Surrogate-model predictions

According to ML-r²SCAN, migration of the N interstitial in 3C-SiC [F-43m, No. 216] (charge state -2) has a migration barrier of 2.2 eV.
According to surrogate r²SCAN, migration of the P_O–V_O pair in rock salt MgO [Fm-3m, No. 225] (charge state 0) has a migration barrier of 3.99 eV.
At the surrogate HSE06 level, a B substitutional paired with a Zn substitutional (B_Ge–Zn_Ge) in alpha-Ge shows a binding energy (positive if they attract) (between neutral defects) of -0.6 eV.
According to surrogate HSE06, migration of the Mg interstitial in bixbyite Y2O3 [Ia-3, No. 206] (charge state 0) has a migration barrier of 1.09 eV.
At the ML-predicted HSE06 level, a Ca-on-Sn substitution paired with a Ta-on-Sn substitution (Ca_Sn–Ta_Sn) in rutile SnO2 [P4_2/mnm, No. 136] (remark: shallow levels aren't counted) shows a transition level above valence band (0/-1) of 0.85 eV.
At the ML-HSE06 level, an interstitial Be atom paired with an interstitial C atom (Be_i–C_i) in ZB GaAs shows a binding energy (positive if they attract) (between neutral defects) of 1.89 eV.
At the estimated HSE06 level, an Ag-on-Ga substitution paired with an interstitial N atom (Ag_Ga–N_i) in β-Ga2O3 [C2/m, No. 12] shows a binding energy (positive if they attract) (Ag_Ga(0) + N_i(+1) → Ag_Ga–N_i(+1)) of 1.46 eV.
According to ML-predicted HSE06, Lu on Hf's site next to a vacancy of Hf in monoclinic HfO2 [P21/c] has a binding energy (positive if they attract) (Lu_Hf(-1) + v_Hf(+1) → Lu_Hf–v_Hf(0)) of 0.6 eV.
According to ML-HSE06, Ca on Cd's site next to Cl on Te's site in zinc-blende CdTe [F-43m] has a binding energy (positive if they attract) (Fermi level at mid-gap) of 0.36 eV.
At the estimated r²SCAN level, migration of the Ag interstitial in diamond-cubic C [Fd-3m, No. 227] (charge state +2) shows a migration barrier of 2.09 eV.
At the surrogate HSE06 level, Si on B's site next to Sr on B's site in h-BN [P63/mmc] shows a binding energy (positive if they attract) (Si_B(+1) + Sr_B(-1) → Si_B–Sr_B(0)) of 1.55 eV.
According to surrogate HSE06, a Zn-on-Hf substitution paired with a Hf monovacancy (Zn_Hf–V_Hf) in ZrHfO4 [Pc, No. 7] (an ordered alloy) (remark: shallow levels aren't counted) has a transition level above valence band (-3/-4) of 2.15 eV.
According to surrogate r²SCAN, migration of the Sn_Ag–V_Ag pair in fcc Ag [Fm-3m, No. 225] has a migration barrier of 0.63 eV.
According to ML-estimated HSE06, a Be-on-Ga substitution paired with a Ti-on-Ga substitution (Be_Ga–Ti_Ga) in hexagonal GaN has a binding energy (positive if they attract) (Be_Ga(-1) + Ti_Ga(+1) → Be_Ga–Ti_Ga(0)) of 0.58 eV.
At the ML-predicted HSE06 level, a Zr-on-In substitution paired with an interstitial C atom (Zr_In–C_i) in bixbyite In2O3 [Ia-3, No. 206] shows a binding energy (positive if they attract) (Zr_In(+1) + C_i(0) → Zr_In–C_i(+1)) of 0.33 eV.
At the ML-predicted HSE06 level, an interstitial Li atom paired with an interstitial N atom (Li_i–N_i) in diamond cubic Si shows a binding energy (positive if they attract) (Li_i(+1) + N_i(0) → Li_i–N_i(+1)) of 0.68 eV.
At the ML-HSE06 level, a F-on-O substitution paired with a Te-on-O substitution (F_O–Te_O) in monoclinic ZrO2 [P2_1/c, No. 14] (remark: shallow levels aren't counted) shows a transition level above valence band (0/-1) of 4.96 eV.
According to ML-HSE06, a Li-on-Al substitution paired with a P-on-Al substitution (Li_Al–P_Al) in alpha-Al2O3 [R-3c, No. 167] has a binding energy (positive if they attract) (between neutral defects) of 9.24 eV.
At the ML-estimated HSE06 level, a Sn-on-Al substitution paired with an Y-on-Al substitution (Sn_Al–Y_Al) in wurtzite AlN shows a binding energy (positive if they attract) (Sn_Al(-1) + Y_Al(0) → Sn_Al–Y_Al(-1)) of 0.29 eV.
At the ML-predicted HSE06 level, a Ga-on-O substitution paired with a Li-on-Zn substitution (Ga_O–Li_Zn) in wurtzite ZnO [P6_3mc, No. 186] shows a binding energy (positive if they attract) (between neutral defects) of 3.52 eV.
At the ML-HSE06 level, F on O's site next to Fe on Si's site in alpha-quartz SiO2 [P3221] (remark: shallow levels aren't counted) shows a transition level above valence band (0/-2) of 6.44 eV.
According to ML-HSE06, Ag on Mo's site next to O on S's site in 2H-MoS2 [P63/mmc] has a binding energy (positive if they attract) (Fermi level at the valence band's top) of 0.47 eV.
At the surrogate r²SCAN level, migration of the Si interstitial in rhombohedral TaLiO3 [R3c, No. 161] (charge state +4) shows a migration barrier of 2.51 eV.
According to ML-estimated HSE06, a Hf-on-Al substitution paired with an interstitial Li atom (Hf_Al–Li_i) in rhombohedral perovskite AlLaO3 (remark: shallow levels aren't counted) has a transition level above valence band (+2/0) of 5.33 eV.
At the estimated r²SCAN level, migration of the Ba_Ta–V_Ta pair in bcc Ta [Im-3m, No. 229] shows a migration barrier of 1.45 eV.
At the estimated HSE06 level, a Mo-on-In substitution paired with an interstitial Ni atom (Mo_In–Ni_i) in CuAu-I ordered GaInAs2 (an ordered alloy) (remark: shallow levels aren't counted) shows a transition level above valence band (+1/0) of 0.46 eV.
At the ML-HSE06 level, a Re-on-Sc substitution paired with a Sn-on-Sc substitution (Re_Sc–Sn_Sc) in C-type Sc2O3 (remark: shallow levels aren't counted) shows a transition level above valence band (-2/-3) of 5.54 eV.
At the surrogate HSE06 level, Be on La's site next to interstitial C in hexagonal La2O3 [P-3m1] shows a binding energy (positive if they attract) (Be_La(0) + C_i(+4) → Be_La–C_i(+4)) of 1.75 eV.
According to estimated HSE06, P on In's site next to interstitial Cr in zinc-blende InP [F-43m] has a binding energy (positive if they attract) (P_In(+1) + Cr_i(0) → P_In–Cr_i(+1)) of 1.1 eV.
At the ML-HSE06 level, a Na-on-Be substitution paired with a Zr-on-Be substitution (Na_Be–Zr_Be) in wurtzite BeO shows a binding energy (positive if they attract) (Fermi level at the conduction band's bottom) of -0.67 eV.
According to surrogate HSE06, a Cd-on-Ga substitution paired with a Nb-on-Ga substitution (Cd_Ga–Nb_Ga) in zinc blende GaP [F-43m, No. 216] has a binding energy (positive if they attract) (between neutral defects) of 1.56 eV.
According to surrogate HSE06, an Al-on-Si substitution paired with a Ga-on-Ge substitution (Al_Si–Ga_Ge) in zinc blende SiGe (an ordered alloy) (remark: shallow levels aren't counted) has a transition level above valence band (-1/-2) of 0.38 eV.